compound & symmetry & functional & remark & result \\
\hline
LiVO$_{3}$·H$_{2}$O & P1 & ML-r2SCAN+rVV10 & - & E$_{form}$ -2.0 eV/atom \\
Mo2SbO6 & P42/mnm & ML-r2SCAN & without LO-TO splitting & highest Γ-point phonon frequency 737 cm⁻¹ \\